A fitted model's guesses:

crystal	space group	functional	result
rhombohedral Fr₂CdNiAu₂S₄	R3	ML-r²SCAN+rVV10	m_h 3.19 mₑ
triclinic Tl₂₅I₃Cl₂O₃₀	P1̄	ML-r2SCAN meta-GGA	m_h 4.6 mₑ
Pb(PF6)F	P-1	ML-r²SCAN+rVV10	m_h 3.5 mₑ
rhombohedral K₂SiTeO₆	R3	ML-r²SCAN+rVV10, averaged at 300 K	average effective mass of holes 14.2 mₑ
triclinic C₁₂H₁₇BrS₃	P1̄	ML-r²SCAN+rVV10	m_h 7.7 mₑ
triclinic C₄₂H₂₂O₂N₆S₈	P1̄	ML-r2SCAN meta-GGA	m_h 5.9 mₑ
orthorhombic ZnCoGe(PO₄)₃	P222	ML-r²SCAN+U	m_h 6.7 mₑ
monoclinic Mg₂TiO₂(SiO₃)	Cm	ML-r²SCAN+U	m_h 6.0 mₑ
rhombohedral Cs₄CdCl₆	R3̄c	ML-r²SCAN+rVV10	m_h 11.8 mₑ
tetragonal Rb₂TlNpO₆	I4/mmm	ML-r2SCAN meta-GGA	m_h 2.37 mₑ
CaZnSc4S8	R3m	ML-r2SCAN meta-GGA	m_h 1.72 mₑ
hexagonal Cs₄Mg₇Cr₇RuO₃₃	P6̄m2	ML-r2SCAN meta-GGA	m_h 20.2 mₑ